# A fitted model's guesses for known or invented materials (not first-principles results)

Task: estimate the ML-r²SCAN result for La2CaO6 in P42/mnm.
Answer: F_vib(100 K) 48.7 meV atom⁻¹

Q: What does ML-HSEsol give for Co3CuGaO5 in Pnnm?
A: The mean atomic volume is 10.03 Å^3/atom.

Q: What does ML-r²SCAN give for ScTa2 in P42/mnm?
A: The maximum phonon frequency is 262 cm-1.

Task: estimate the ML-r²SCAN result for cubic double perovskite lead magnesium tungstate.
Answer: energy separation between the two lowest conduction bands 0.22 eV

Task: estimate the ML-rev-vdW-DF2 result for Zr3Ti2Nb9Te6 in R3m.
Answer: mass density 8.07 g cm⁻³

Q: What does ML-r²SCAN give for Nb6InGa in R-3?
A: The interband ε2 at 0.5 eV is 98.

Q: What does ML-r2SCAN + spin-orbit coupling give for HLu6O23ScW4 in P-4m2?
A: The spin splitting of the valence band is 0.04 meV.

Q: What does ML-r²SCAN give for Be2GeN2O in Pmc21?
A: The estimated direct band gap deformation potential ∂Eg,dir/∂ln V is -7.03 eV.

Q: What does ML-r²SCAN give for Ca14Fe2Hg2Pt in P-3m1?
A: The interband ε2 at 1.5 eV is 15.9.

Task: estimate the ML-r²SCAN result for Ag5Ba2Se6Y(001) surface in Pm.
Answer: direction-averaged surface stress (tensile positive) -0.06 N/m

Q: What does ML-r²SCAN give for Ba2LuRuO6 in P21/c (at 300 K)?
A: The lattice thermal conductivity κl in the c direction is 3.22 W/mK.

Q: What does ML-r²SCAN give for Ca26CuF54 in Immm?
A: The band strength A of the most intense IR absorption is 2290 km/mol.

Q: What does ML-GGA-PBEsol give for Ag4Al3Cd in P3m1?
A: The tensile modulus is 91 GPa.

Task: estimate the ML-r²SCAN result for BeMn2V3 in P4/mmm.
Answer: current spin polarisation P 14 %

Task: estimate the ML-HSE result for AlLu3O6 in Cmc21.
Answer: mass density 8.62 g cm⁻³

Task: estimate the ML-r²SCAN result for TiCr2SiB4 in Pmmm.
Answer: mean atomic volume 8.93 Å^3/atom

Task: estimate the ML-r²SCAN result for Mg2AgGa2 in Amm2.
Answer: mean sound speed 2.33 km s⁻¹

Q: What does ML-r²SCAN give for B2Co8HfIrRh in Imm2?
A: The second-order elastic constant C44 is 102.7 GPa.

Q: What does ML-r2SCAN+rVV10 with HSE06 band edges give for R-3m MgB9N(10-11) on I4/mmm RbAgO(110)?
A: The CBM of MgB9N relative to RbAgO is 0.96 eV.

Task: estimate the ML-r²SCAN result for Al8RhTe8 in Fm-3m.
Answer: C_abs/V of a small sphere in water (700–1350 nm) 4.80 μm²/μm³

Task: estimate the ML-HSE result for As3Ru4S3O12 in P3m1.
Answer: energy advantage of parallel spin alignment over the best alternative arrangement -2 meV per magnetic atom

Q: What does ML-r²SCAN give for Zn3Be2SiP2Se4 in Cm?
A: The (k_t²)_max is 0.17 %.

Task: estimate the ML-r²SCAN result for Ca4GePd2Sb in P2/m.
Answer: density of states at the Fermi level 0.403 per eV per atom

Q: What does ML-r2SCAN+rVV10 give for Br5CdRb3 in I4/mcm?
A: The density of states effective mass for electrons is 0.41 m₀.